Task: estimate the ML-r2SCAN with HSE06 band edges result for the GaAs (110)–LaTe interface (remark: this method failed a lab check).
Answer: electron injection barrier 0.64 eV

Task: estimate the ML-r2SCAN with HSE06 band edges result for the GaN (10-10)–SnGa interface (remark: this method failed a lab check).
Answer: electron injection barrier 0.91 eV